Surrogate-model predictions

Calculations on Ta migration by the interstitial mechanism in Ge [Fd-3m] (diamond-cubic, charge 0) with surrogate r²SCAN yield a migration barrier of 1.85 eV.

Calculations on a Liᵢ-Nb(Al) pair in alpha-aluminum oxide [R-3c] with ML-predicted HSE06 yield a pairing energy (isolated defects minus complex) for Nb(Al)²⁺ + Liᵢ⁺ → (Nb(Al)–Liᵢ)³⁺ of -0.71 eV.

Calculations on a Ge(Si)-Be(Si) pair in quartz (silicon dioxide) [P3₂21] with surrogate HSE06 yield a pairing energy (isolated defects minus complex) for Be(Si)⁰ + Ge(Si)⁰ → (Be(Si)–Ge(Si))⁰ of 0.27 eV.

Calculations on a Naᵢ-Sc(Zr) pair in monoclinic zirconium dioxide with ML-estimated HSE06 yield a pairing energy (isolated defects minus complex) for Sc(Zr)⁰ + Naᵢ⁺ → (Sc(Zr)–Naᵢ)⁺ of 0.29 eV.

With ML-estimated HSE06, we obtain for a Li(Si)-Ca(Si) pair in disilicon dinitride oxide [Cmc2₁] (remark: shallow levels aren't counted) a charge-state transition level (-/2-) referenced to the VBM of 2.78 eV.

Calculations on a Sc(Hf)-Ni(Hf) pair in baddeleyite-type hafnia with ML-estimated HSE06 (remark: shallow levels aren't counted) yield a charge-state transition level (0/-) referenced to the VBM of 0.96 eV.

Calculations on a Te(N)-Ba(Ga) pair in gallium(III) nitride with ML-predicted HSE06 yield a pairing energy (isolated defects minus complex) for neutral defects of 3.06 eV.

Calculations on a Liᵢ-Bi(C) pair in carbon [Fd-3m] with ML-estimated HSE06 yield a pairing energy (isolated defects minus complex) for Bi(C)⁻ + Liᵢ⁺ → (Bi(C)–Liᵢ)⁰ of 2.87 eV.